(Lu,Eu)O_x-inserted amorphous SiO₂/HfO₂ (inserted cations: 75% Lu, 25% Eu)
functional: ML-DFT (r2SCAN)
remark: a learned potential made the glass; this method failed a lab check; the HfO2 is largely crystalline
V_th shift: -0.302 V

(Sr,P)O_x-inserted amorphous SiO₂/HfO₂ (inserted cations: 75% Sr, 25% P)
functional: ML-DFT (r2SCAN)
remark: a learned potential made the glass; this method failed a lab check; the HfO2 is largely crystalline
V_th shift: -0.944 V

amorphous SiO₂/HfO₂ with a mixed-oxide dipole layer (50% P, 50% Y, 3.6×10¹⁴ cations/cm²)
functional: ML-DFT (r2SCAN)
remark: a learned potential made the glass; this method failed a lab check; the HfO2 is largely crystalline
V_th shift: -0.332 V

(Lu,Sr)O_x-inserted amorphous SiO₂/HfO₂ (inserted cations: 50% Lu, 50% Sr)
functional: ML-DFT (r2SCAN)
remark: a learned potential made the glass; this method failed a lab check; the HfO2 is largely crystalline
V_th shift: -0.751 V

(Sm,Nb)O_x-inserted amorphous SiO₂/HfO₂ (inserted cations: 75% Sm, 25% Nb)
functional: ML-DFT (r2SCAN)
remark: a learned potential made the glass; this method failed a lab check; the HfO2 is largely crystalline
V_th shift: -0.357 V

amorphous SiO2/HfO2 with an oxide layer of 50% Ce and 50% Pr
functional: ML-DFT (r2SCAN)
remark: a learned potential made the glass; this method failed a lab check; the HfO2 is largely crystalline
V_th shift: -0.527 V

(Tm,Zn)O_x-inserted amorphous SiO₂/HfO₂ (inserted cations: 50% Tm, 50% Zn)
functional: ML-DFT (r2SCAN)
remark: a learned potential made the glass; this method failed a lab check; the HfO2 is largely crystalline
V_th shift: -0.275 V

(Be,Rb)O_x-inserted amorphous SiO₂/HfO₂ (inserted cations: 50% Be, 50% Rb)
functional: ML-DFT (r2SCAN)
remark: a learned potential made the glass; this method failed a lab check; the HfO2 is largely crystalline
V_th shift: -1.184 V

(Lu,Mg)O_x-inserted amorphous SiO₂/HfO₂ (inserted cations: 75% Lu, 25% Mg)
functional: ML-DFT (r2SCAN)
remark: a learned potential made the glass; this method failed a lab check; the HfO2 is largely crystalline
V_th shift: -0.264 V

(Ce,W)O_x-inserted amorphous SiO₂/HfO₂ (inserted cations: 75% Ce, 25% W)
functional: ML-DFT (r2SCAN)
remark: a learned potential made the glass; this method failed a lab check; the HfO2 is largely crystalline
V_th shift: -0.487 V

amorphous SiO2/HfO2 with an oxide layer of 50% Ce and 50% Pa
functional: ML-DFT (r2SCAN)
remark: a learned potential made the glass; this method failed a lab check; the HfO2 is largely crystalline
V_th shift: -0.417 V

(La,Ca)O_x-inserted amorphous SiO₂/HfO₂ (inserted cations: 50% La, 50% Ca)
functional: ML-DFT (r2SCAN)
remark: a learned potential made the glass; this method failed a lab check; the HfO2 is largely crystalline
V_th shift: -0.800 V